Machine-learning estimates, not calculations

Task: estimate the ML-r²SCAN+rVV10 result for Ni(100)/Mg₂SiO₄(010) (remark: this method failed a lab check: work of separation).
Answer: interface separation energy 1.36 J m-2